A fitted model's guesses (not first-principles results).

[ML-r²SCAN] BaY2SnSe6 (P21/m): estimated VBM–CBM gap = 0.43 eV
[ML-r²SCAN] Pd₇RuSi₄ (P-43m): estimated VBM–CBM gap = 0.00 eV
[ML-r2SCAN+rVV10] ZrTeS₄ (P2/m): estimated VBM–CBM gap = 1.10 eV
[ML-r²SCAN] Zr₃Ce₃Ca₄P₃N₁₆ (Fmmm): estimated VBM–CBM gap = 0.29 eV